Estimated by a model fitted to DFT

## β-Ta2N(0001)/C15 ZrW2(111)
estimated r2SCAN+rVV10 results
work per unit area to separate the interface into two free surfaces: 7.05 J/m^2

## cubic ThN(100)/hexagonal YB2(10-11)
estimated r2SCAN+rVV10 results
work per unit area to separate the interface into two free surfaces: 1.7 J/m^2